Surrogate-model predictions for possibly hypothetical materials (not simulated directly):

ML-r²SCAN+U run on Sb4Pt2W3F24 in P-1, at 300 K finished: lattice thermal conductivity without isotope scattering = 0.74 W/mK
ML-DFT (r2SCAN) run on trigonal ZrAlZn₃Ga₈Ni₉ in P-3m1, trigonal finished: intrinsic resistivity at 300 K = 16.4 μΩ cm
ML-DFT (r2SCAN) run on La2Sn5 on AlGaN2(000-1) finished: interfacial energy γ = 1.21 J m⁻²
ML-DFT (r2SCAN) run on rhombohedral MgTiO₃ in R-3, rhombohedral, (10-11) surface, from the bulk band edges finished: ionisation energy = 7.60 eV